Estimates for ideal, clean interfaces

Compound, Method, Remark, Interfacial work of separation [J/m2]
P-3m1 TiTe2(0001) on Cmc21 Ag2GeS3(110), ML-r²SCAN+rVV10, this method failed a lab check: work of separation, 0.22